## LiYP2S6 in bilayer form
ML-r2SCAN+rVV10 results
remark: this method failed a lab check
work of separation: 0.218 J/m²

## MgHAsO4·H2O (P21)
ML-r2SCAN+U+rVV10 results
mean electron mass: 0.51 m_e

## Mo3NiPtN (P213)
ML-r²SCAN results
shear modulus: 140 GPa

## Sn4Zn2Ti4Zr3C6 (P2/m, monoclinic)
ML-r²SCAN results
energy of formation: -0.66 eV/atom

## glassy WO3–Al2O3–La2O3 (50.7 mol% WO3, 24.6 mol% Al2O3, 24.6 mol% La2O3)
ML-r2SCAN+rVV10 results
remark: a learned potential made the glass
Young's modulus: 67 GPa

## C15H13N3O4 (P2_1, monoclinic), Te(N)
ML-HSE results
remark: further charges may be stable
transition level above valence band (+1/0): 1.62 eV

## glassy SnO2–ZnO–Ga2O3–SiO2 (66.7 mol% SnO2, 18 mol% ZnO, 5.8 mol% Ga2O3, 9.5 mol% SiO2)
ML-r2SCAN with HSE06's shift results
remark: a learned potential made the glass; this method failed a lab check
predicted Tauc gap: 2.48 eV

## glassy SnO2–MgO–WO3 (75 mol% SnO2, 20 mol% MgO, 5 mol% WO3)
ML-r2SCAN+rVV10 results
remark: a learned potential made the glass
formation energy: -1.96 eV/atom

## (100)-oriented FeSr2AsO6 surface (P2_1/c, monoclinic)
ML-r2SCAN+U results
surface energy: 1.25 J/m2

## amorphous Si67Al26La7 oxide
ML-r²SCAN results
remark: a learned potential made the glass
predicted gap with tail states: 4.39 eV

## hexagonal MoSe2 (0001) with a rhombohedral AgScO2 (11-20) overlayer
ML-r2SCAN+rVV10 with HSE06 band edges results
valence offset (film less substrate): -0.16 eV

## R-3 La4Ti3O12(01-12) on R-3m Bi2Te3(0001)
ML-r2SCAN+rVV10 results
remark: this method failed a lab check
work of separation: 0.39 J/m²

## CdIn4P4Te (R3m), Te on P's site
ML-r2SCAN+rVV10 with HSE06 band edges results
remark: further charges may be stable
transition level above valence band (+1/0): 0.86 eV

## HfAl10Tl8Rb2Si9O40 (P-4, tetragonal)
ML-HSE results
predicted band gap: 4.54 eV

## cubic ScNiSb (110) grown on tetragonal HgCdTe2 (100) [zincblende (110)]
ML-r2SCAN+rVV10 results
remark: this method failed a lab check
work of separation: 1.65 J/m²

## Mo (Im-3m), dilute Al solute
ML-r²SCAN results
heat of solution from its element: -0.65 eV

## BaAmAs2O8 (C2/c, monoclinic)
ML-HSE results
predicted band gap: 2.85 eV

## glassy SiO2–MgO–P2O5 (57 mol% SiO2, 31.3 mol% MgO, 11.7 mol% P2O5)
ML-r2SCAN+rVV10 results
remark: a learned potential made the glass
formation energy: -2.85 eV/atom

## TaAlO4 (I4_1/a, tetragonal), W(Ta)
ML-DD-RSH-CAM results
remark: further charges may be stable
transition level above valence band (+1/0): 3.96 eV

## (110)-oriented Rh3CrS4 surface (P-43m, cubic)
ML-r2SCAN+rVV10 results
work function: 5.07 eV

## AlP0.75As0.25–In0.0625Al0.4375Ga0.5As heterointerface grown on GaAs(001)
ML-HSE06 + spin-orbit coupling results
remark: this method failed a lab check
electron barrier from the first layer into the second: 0.57 eV

## Y4Th3OsGe2Bi10 (Pm, monoclinic)
ML-r²SCAN results
energy of formation: -0.66 eV/atom

## Al0.125Ga0.875As0.625Sb0.375–AlP0.25As0.75 heterointerface grown on AlAs0.25Sb0.75(001)
ML-HSE06 + spin-orbit coupling results
remark: this method failed a lab check
hole barrier from the first layer into the second: 0.68 eV

## FeNaGe2O6 pyroxene
ML-HSE06, on the structure from r2SCAN+U results
electronic permittivity: 3.44